crystal	functional	remark	modulus of elasticity [GPa]
Ga21As37Se42 glass (at.%)	ML-r²SCAN+rVV10	a learned potential made the glass	28.5
(ZrO2)0.795(Li2O)0.205 glass	ML-r²SCAN+rVV10	a learned potential made the glass	122
Sb13Te41Se46 glass (at.%)	ML-r²SCAN+rVV10	a learned potential made the glass	18.0
B94H6 glass (2.440 g/cm3)	ML-r²SCAN+rVV10	a learned potential made the glass	373